According to ML-r2SCAN meta-GGA, the (100) surface of Ti3Sc2Mo [P21/m] has an E<sub>surf</sub> of 1.5 J/m².
At the ML-r2SCAN meta-GGA level, Nb2SeS2 [P21/c] shows a shear modulus μ of 50 GPa.
At the ML-r2SCAN meta-GGA level, MnPdSi [P-62m, No. 189] shows an average linear thermal expansion coefficient at room temperature of 14 ppm/°C.
According to ML-r2SCAN meta-GGA, K<sub>2</sub>Na<sub>2</sub>Hf<sub>2</sub>Al<sub>2</sub>O<sub>9</sub> [C2/c, No. 15] (calculated at 300 K) has an isotope-pure lattice thermal conductivity (LTC) of 2.8 W/(m·K).